Estimates from a network trained on simulations:

According to ML-r2SCAN+U, Lu6V5GeO21 (space group No. 12) has a net magnetization of 0.123 T. At the ML-r2SCAN meta-GGA level, intermetallic Mn2Fe10Co7Sn (space group No. 2) shows a net magnetization of 2.246 T.